{"compound": "silver cadmium aluminum telluride (AgCd2AlTe4)", "space_group": "I-4", "method": "ML-r²SCAN", "maximum longitudinal piezoelectric strain coefficient [pC/N]": 2.7}
{"compound": "CuZn(110) on CaMoO4(001) (scheelite structure)", "method": "ML-r2SCAN+rVV10", "interfacial distance [Å]": 2.28}